| Formula | Theory | Shortest distance across [Å] |
|---|---|---|
| film of cubic CsCl(100) on cubic Ir(111) | ML-r2SCAN+rVV10 | 2.53 |
| film of cubic HoTe(100) on tetragonal Ti4O5(001) | ML-r2SCAN+rVV10 | 2.47 |
| film of TiSi2(010) [Cmcm] on vacancy-ordered double perovskite Cs2ZrCl6(110) | ML-r2SCAN+rVV10 | 2.51 |
| film of cubic ScPd3(100) on α-Li3N(10-10) | ML-r2SCAN+rVV10 | 2.07 |
| Pm-3m ScRh3(111) on Pm-3m TiTc(110) | ML-r2SCAN+rVV10 | 2.53 |
| film of cubic LaCd(100) on orthorhombic KNbO3(010), fit 2 | ML-r2SCAN+rVV10 | 2.33 |
| film of oP10-CrB4(101) on cubic LuPd(100) | ML-r2SCAN+rVV10 | 2.32 |
| film of hexagonal Pd2Si(10-10) on cubic TaN(100) | ML-r2SCAN+rVV10 | 2.17 |
| film of hexagonal Re(10-10) on hexagonal Mo2GaC(0001), fit 3 | ML-r2SCAN+rVV10 | 2.58 |
| R-3c Al2O3(0001) on Fm-3m CaTe(100) | ML-r2SCAN+rVV10 | 2.41 |
| film of tetragonal Pd4S(100) on cubic Cs2PbCl6(110) | ML-r2SCAN+rVV10 | 2.35 |
| film of cubic CeO2(110) on orthorhombic ZnSiN2(100) | ML-r2SCAN+rVV10 | 1.67 |
| film of tetragonal BaTiO3(100) on rhombohedral Ca2AsI(10-14) | ML-r2SCAN+rVV10 | 2.35 |
| Fm-3m ZrC(100) on F-43m InSb(110) | ML-r2SCAN+rVV10 | 2.24 |
| film of fcc Al(111) on tetragonal ZrO2(001) | ML-r2SCAN+rVV10 | 1.85 |
| film of orthorhombic BaPd(111) on β-PbF2(110) | ML-r2SCAN+rVV10 | 2.55 |
| film of cubic BaS(100) on cubic MgS(100), fit 2 | ML-r2SCAN+rVV10 | 2.66 |
| P4/mmm CoPt(001) on P63/mmc Mg(0001), fit 4 | ML-r2SCAN+rVV10 | 2.56 |
| film of tetragonal V3B2(100) on rhombohedral Ni3S2(10-11), fit 3 | ML-r2SCAN+rVV10 | 1.94 |
| film of cementite-type Cr3C(010) on cubic InAs(110) | ML-r2SCAN+rVV10 | 2.36 |
| film of tetragonal Ta3B2(100) on GaSe(0001) [P6_3/mmc] | ML-r2SCAN+rVV10 | 2.43 |
| film of orthorhombic Mo2C(010) on monoclinic ZnSiO3(100), fit 2 | ML-r2SCAN+rVV10 | 2.03 |
| film of defect chalcopyrite ZnIn2Te4(001) on cubic Cu3TaS4(110) | ML-r2SCAN+rVV10 | 2.44 |
| film of hexagonal MoC(11-20) on anti-Ruddlesden–Popper Ca4Bi2O(001) | ML-r2SCAN+rVV10 | 2.46 |
| P21/c GeS2(001) on P-6m2 WN(0001) | ML-r2SCAN+rVV10 | 2.26 |
| film of tetragonal Ta2Ni(211) on hexagonal MoTe2(0001) | ML-r2SCAN+rVV10 | 2.63 |
| P-3m1 Ni2In3(01-11) on Pm-3m SrTiO3(100) | ML-r2SCAN+rVV10 | 2.04 |
| R-3m PtCoO2(0001) on Pnma Ni2Si(001) | ML-r2SCAN+rVV10 | 2.30 |
| I4/m Ti5Se4(100) on P213 RhSi(110), fit 3 | ML-r2SCAN+rVV10 | 2.40 |
| C2/m Ni3Sn4(100) on R-3m Bi2Te2Se(0001), fit 2 | ML-r2SCAN+rVV10 | 2.45 |
| film of monoclinic Pd5B2(100) on orthorhombic PtSi(101), fit 2 | ML-r2SCAN+rVV10 | 2.26 |
| film of hexagonal ZrNi3(10-10) on cubic CoAl2O4(110) | ML-r2SCAN+rVV10 | 1.95 |